{"compound": "Zn₂PN₃ (100) with an Ir₂P (100) overlayer", "method": "ML-r²SCAN+rVV10 with HSE06 band edges", "remark": "this method failed a lab check", "Schottky barrier to the conduction band [eV]": 2.3}
{"compound": "Ba2GeO4", "space_group": "P21/c", "system": "K on Ba's site", "method": "ML-DD-RSH-CAM", "remark": "further charges may be stable", "transition level ε(0/−1) measured from the VBM [eV]": 2.2}
{"compound": "BaMg2Se3", "space_group": "Cmcm", "method": "ML-r²SCAN+rVV10", "hole mass [m0]": 0.8}
{"compound": "NbMo₂AsO₁₁", "space_group": "Cm", "method": "ML-r2SCAN", "E_f [eV/atom]": -2.0}